Crystal, Space group, System, Theory, Formation energy [eV]
CuRh2Al, Fm-3m, "neutral point defect V(Al), aluminum chemical potential at its upper limit", ML-r2SCAN meta-GGA, 4.42
Sn3PdCa3, Imm2, "neutral point defect V(Sn), tin chemical potential at its upper limit", ML-r2SCAN meta-GGA, 1.37
ZrU3N4, Pm-3m, "neutral Zr vacancy, Zr-rich", ML-r2SCAN meta-GGA, 3.21
CuRh9W2, P4/mmm, "neutral point defect V(Cu), copper chemical potential at its upper limit", ML-r2SCAN meta-GGA, 1.62
cation-ordered rocksalt NbLi3O4, -, "neutral point defect V(Nb), niobium chemical potential at its upper limit", ML-r2SCAN meta-GGA, 13.98
In4LaBa3As4, P213, "neutral point defect V(As), arsenic chemical potential at its upper limit", ML-r²SCAN+rVV10, 2.05
BeAg2SiS4, I-4, "neutral point defect V(Si), silicon chemical potential at its upper limit", ML-r²SCAN+rVV10, 5.00
SnNi2Co15, Cmcm, "neutral point defect V(Sn), tin chemical potential at its upper limit", ML-r2SCAN meta-GGA, 1.60
TiB12, Fm-3m, "neutral point defect V(B), boron chemical potential at its upper limit", ML-r2SCAN meta-GGA, 2.34
Al2Se3, R-3c, "neutral point defect V(Al), aluminum chemical potential at its upper limit", ML-r²SCAN+rVV10, 4.55
YCsO2, R-3, "neutral point defect V(Y), yttrium chemical potential at its upper limit", ML-r2SCAN meta-GGA, 12.10
Pd8MnSb2, Imm2, "neutral point defect V(Pd), palladium chemical potential at its upper limit", ML-r2SCAN meta-GGA, 0.80
AuRuAg2, P4/mmm, "neutral point defect V(Ag), silver chemical potential at its upper limit", ML-r2SCAN meta-GGA, 0.64
MnTiTeO6, P312, "neutral point defect V(O), oxygen chemical potential at its upper limit", ML-r2SCAN meta-GGA, 2.74
Pd6CeCa5, Amm2, "neutral point defect V(Pd), palladium chemical potential at its upper limit", ML-r2SCAN meta-GGA, 1.21
Ba3Sb4O, P21/c, "neutral Ba vacancy, Ba-rich", ML-r2SCAN meta-GGA, 4.64